# Approximate values from a learned model for real and hypothetical materials

We ran ML-r²SCAN on Ho2O2S (No. 164) and found that its vibrational free energy (298 K) is 16 meV/atom.